Machine-learning estimates, not calculations

According to estimated HSE06, the F–Ga complex (F(N)–Ga(i)) in gallium mononitride (remark: shallow levels aren't counted) has a transition level below conduction band (+3/+1) of 1.25 eV.
At the ML-predicted HSE06 level, a vacancy of O next to interstitial K in α-quartz SiO2 in P3221 (remark: shallow levels aren't counted) shows a transition level above valence band (+3/+1) of 1.79 eV.
At the surrogate HSE06 level, the Ca–Ti complex (Ca(Hf)–Ti(Hf)) in ferroelectric orthorhombic hafnium(IV) oxide shows a binding energy (positive if they attract) (Ca_Hf(-2) + Ti_Hf(-1) → Ca_Hf–Ti_Hf(-3)) of -0.21 eV.
At the ML-HSE06 level, Cl on C's site next to Zr on Si's site in 3C-SiC in F-43m shows a binding energy (positive if they attract) (between neutral defects) of 0.77 eV.
At the ML-estimated HSE06 level, the F–Hf complex (F(O)–Hf(Sr)) in antiferrodistortive strontium titanium trioxide shows a binding energy (positive if they attract) (F_O(+1) + Hf_Sr(+2) → F_O–Hf_Sr(+3)) of -0.08 eV.
According to ML-predicted HSE06, the Na–Sc complex (Na(B)–Sc(B)) in hexagonal boron nitride has a binding energy (positive if they attract) (Fermi level at the conduction band's bottom) of 0.36 eV.
At the surrogate HSE06 level, the Nb–Na complex (Nb(W)–Na(i)) in tungstenite (tungsten(IV) sulfide) in No. 194 shows a binding energy (positive if they attract) (Nb_W(-1) + Na_i(+1) → Nb_W–Na_i(0)) of 0.46 eV.
According to surrogate HSE06, Sn on a lattice site paired with interstitial vanadium in elemental silicon has a binding energy (positive if they attract) (Sn_Si(0) + vanadium_i(0) → Sn_Si–vanadium_i(0)) of 0.12 eV.